# Output of a DFT surrogate for possibly hypothetical materials (not first-principles results)

PdGa5 on Cd2SeTe(001) by ML-r²SCAN with HSE06 band edges (remark: this method failed a lab check) → φ_Bn 0.0 eV
GdB6 on AlN(0001) by ML-r²SCAN with HSE06 band edges (remark: this method failed a lab check; 4f levels left out) → φ_Bn 1.8 eV
ScGa2/AlGaSb2 (110) by ML-r²SCAN with HSE06 band edges (remark: this method failed a lab check) → φ_Bn 0.4 eV
ZrIr3/Ge (001) by ML-r²SCAN with HSE06 band edges (remark: this method failed a lab check) → φ_Bn 0.5 eV